crystal & theory & interfacial energy σ [J/m²] \\
\hline
tungsten monoboride deposited on zinc telluride (110) & ML-r2SCAN & 2.0 \\
Hf2Cu deposited on indium arsenide (110) & ML-r2SCAN & -0.2 \\
Pt3Si on 3C-SiC(001) & ML-r2SCAN & 0.4 \\
MoNi3 deposited on zinc oxide (0001) & ML-r2SCAN & 2.1 \\
ScCu deposited on cadmium telluride (001) & ML-r2SCAN & -0.5 \\
MgAu deposited on diamond(100) & ML-r2SCAN & 4.4 \\
TaCr2 deposited on c-BN(110) & ML-r2SCAN & 3.8 \\
MoAl5 on InGaP2(001) & ML-r2SCAN & 0.9 \\